These calculated values have been blurred a little, so none is exact

Calculations on interstitial H beside Hf on the Al site in sapphire (Al2O3) with approximate HSE06 yield a binding energy (positive if they attract) (Hf_Al(-1) + H_i(-1) → Hf_Al–H_i(-2)) of 0.58 eV.
Calculations on the C-on-O substitution with P occupying one Si site as its nearest neighbour in α-quartz SiO2 with approximate HSE06 yield a charge-conserving binding energy for C_O(0) + P_Si(+1) → C_O–P_Si(+1) of 0.61 eV.